Machine-learning estimates, not calculations

- AlN (aluminum nitride), chlorine–silicon defect pair (Cl$_{i}$–Si$_{Al}$): ML-predicted HSE06 complex binding energy (positive if bound) for Si$_{Al}^{+}$ + Cl$_{i}^{0}$ -> (Si$_{Al}$–Cl$_{i}$)$^{+}$ 0.29 eV
- monoclinic hafnium oxide (P2$_1$/c), manganese–yttrium defect pair (Mn$_{i}$–Y$_{Hf}$): estimated HSE06 complex binding energy (positive if bound) for Fermi level at the conduction band minimum -0.06 eV